Surrogate-model predictions

We ran estimated HSE06 on Fᵢ–Zn_Si in orthorhombic disilicon dinitride oxide (Cmc2₁, orthorhombic) and found that its binding energy of the complex for Zn_Si′′ + Fᵢ′ ⇌ (Zn_Si-Fᵢ)′′′ (positive = bound) is -0.95 eV.
We ran estimated HSE06 on I_O–Ge_Al in sapphire (aluminium oxide) (remark: shallow levels aren't counted) and found that its Ec − ε(0/2−) is 1.09 eV.